A fitted model's guesses for real and hypothetical materials (not calculations):

We ran ML-HSE06 + SOC on GaAs0.375P0.625/Al0.4375Ga0.5625As on AlAs0.5P0.5(001) (remark: this method failed a lab check) and found that its conduction-band offset (Al0.4375Ga0.5625As minus GaAs0.375P0.625) is -0.02 eV. When the junction between Si0.03125Ge0.875Sn0.09375 and Si on a (001) Si0.875Sn0.125 substrate is calculated with ML-HSE06 + SOC (remark: this method failed a lab check), the conduction-band offset (Si minus Si0.03125Ge0.875Sn0.09375) is -0.61 eV. We ran ML-HSE06 + SOC on Al0.625Ga0.375As0.6875P0.3125/ZnSe on GaAs(001) (remark: this method failed a lab check) and found that its conduction-band offset (ZnSe minus Al0.625Ga0.375As0.6875P0.3125) is -0.15 eV. We ran ML-HSE06 + SOC on the junction between Al0.375Ga0.625As0.6875Sb0.3125 and In0.5Al0.5As0.75Sb0.25 on a (001) InP substrate (remark: this method failed a lab check) and found that its conduction-band offset (In0.5Al0.5As0.75Sb0.25 minus Al0.375Ga0.625As0.6875Sb0.3125) is -0.12 eV. When the junction between InP0.0625Sb0.9375 and MgTe on a (001) MgSe0.3125Te0.6875 substrate is calculated with ML-HSE06 + SOC (remark: this method failed a lab check), the conduction-band offset (MgTe minus InP0.0625Sb0.9375) is 1.28 eV. We ran ML-HSE06 + SOC on the junction between In0.1875Ga0.8125As0.1875Sb0.8125 and InAs0.8125Sb0.1875 on a (001) InAs substrate (remark: this method failed a lab check) and found that its conduction-band offset (InAs0.8125Sb0.1875 minus In0.1875Ga0.8125As0.1875Sb0.8125) is -0.59 eV. When the junction between CdS0.6875Te0.3125 and Cd0.125Mg0.875Se0.4375Te0.5625 on a (001) Zn0.25Cd0.75Se substrate is calculated with ML-HSE06 + SOC (remark: this method failed a lab check), the conduction-band offset (Cd0.125Mg0.875Se0.4375Te0.5625 minus CdS0.6875Te0.3125) is 1.15 eV. When GaAs0.3125P0.6875/In0.4375Al0.5Ga0.0625As on In0.82Al0.18As(001) is calculated with ML-HSE06 + SOC (remark: this method failed a lab check), the conduction-band offset (In0.4375Al0.5Ga0.0625As minus GaAs0.3125P0.6875) is 0.19 eV. We ran ML-HSE06 + SOC on In0.8125Ga0.1875As/In0.4375Ga0.5625Sb on InP(110) (remark: this method failed a lab check) and found that its conduction-band offset (In0.4375Ga0.5625Sb minus In0.8125Ga0.1875As) is 0.57 eV. We ran ML-HSE06 + SOC on In0.625Ga0.375As0.5625P0.4375/InP on In0.5Al0.5As0.375P0.625(001) (remark: this method failed a lab check) and found that its conduction-band offset (InP minus In0.625Ga0.375As0.5625P0.4375) is 0.12 eV. When the junction between AlSb and Cd0.625Mg0.375Se0.9375Te0.0625 on a (110) InAs substrate is calculated with ML-HSE06 + SOC (remark: this method failed a lab check), the conduction-band offset (Cd0.625Mg0.375Se0.9375Te0.0625 minus AlSb) is -0.93 eV. When the junction between Si0.90625Ge0.09375 and Si0.75Ge0.25 on a (001) Zn0.875Cd0.125Se substrate is calculated with ML-HSE06 + SOC (remark: this method failed a lab check), the conduction-band offset (Si0.75Ge0.25 minus Si0.90625Ge0.09375) is 0.13 eV.